Learned estimates of DFT results for possibly hypothetical materials (not first-principles results):

* In2AsP(110) contacted by RhTe2: ML-r²SCAN specific interface energy γ_i 0.53 J m⁻²
* α-Ga2O3(0001) contacted by PtGa2: ML-r²SCAN specific interface energy γ_i 1.28 J m⁻²
* AlN(10-10) contacted by HfRh3: ML-r²SCAN specific interface energy γ_i 2.12 J m⁻²
* GaN(10-10) contacted by CuAl2: ML-r²SCAN specific interface energy γ_i -0.04 J m⁻²